Machine-learning estimates, not calculations

ML-estimated r2SCAN+rVV10 gives V2AlC(10-10) (P6_3/mmc) on top of IrO2(100) (P4_2/mnm) a W_sep of 3.2 J/m².

ML-estimated r2SCAN+rVV10 gives YZn(111) (Pm-3m) on top of Ni3P(110) (I-4) a W_sep of 2.9 J/m².

ML-estimated r2SCAN+rVV10 predicts that La(001) on Ti-ended PbTiO3(100) (tetragonal perovskite structure) (remark: this method failed a lab check: a work of adhesion's change between two substrates) has a W_sep of 2.7 J/m².

ML-estimated r2SCAN+rVV10 gives Im-3m V(100) on P4/mmm BaNb4O6(001) a W_sep of 3.7 J/m².

ML-estimated r2SCAN+rVV10 predicts that Ta2C(01-11) (P-3m1) on top of MnAs(10-11) (P6_3/mmc) has a W_sep of 2.8 J/m².

ML-estimated r2SCAN+rVV10 predicts that P63/mmc Ti2AlN(0001) on Pm-3m HoRh(110) has a W_sep of 3.7 J/m².

ML-estimated r2SCAN+rVV10 gives NdZn(110) (Pm-3m) on top of InNbO4(110) (P2/c) (remark: this method failed a lab check: work of separation) a W_sep of 2.4 J/m².

ML-estimated r2SCAN+rVV10 gives FeAl3Si2(110) (Pbcn) on top of TiRe(110) (Pm-3m) a W_sep of 4.3 J/m².

ML-estimated r2SCAN+rVV10 predicts that Lu(0001) (P6_3/mmc) on top of CuAl2(101) (I4/mcm) has a W_sep of 3.1 J/m².

ML-estimated r2SCAN+rVV10 predicts that SrZn2P2(10-11) (P-3m1) on top of NaInSe2(10-14) (R-3m) has a W_sep of 0.7 J/m².

ML-estimated r2SCAN+rVV10 gives La2O3(0001) (P-3m1) on top of NaYS2(10-11) (R-3m) a W_sep of 0.9 J/m².

ML-estimated r2SCAN+rVV10 gives Ca(111) on Mo2N(101) (anti-anatase structure) (remark: this method has passed no lab check, and failed one on pairs that react) a W_sep of 2.8 J/m².

ML-estimated r2SCAN+rVV10 predicts that P63/mmc Hf(0001) on P42/mnm SnO2(101) (remark: this method failed a lab check: work of separation) has a W_sep of 6.3 J/m².

ML-estimated r2SCAN+rVV10 predicts that NbIr3(100) (Pm-3m) on top of GaSb(100) (F-43m) (remark: this method failed a lab check: work of separation) has a W_sep of 3.4 J/m².

ML-estimated r2SCAN+rVV10 gives TaN(10-10) (P-6m2) on top of NiMnSb(110) (F-43m) a W_sep of 1.7 J/m².

ML-estimated r2SCAN+rVV10 predicts that MoSi2(110) (I4/mmm) on top of NiAl(110) (Pm-3m) has a W_sep of 3.5 J/m².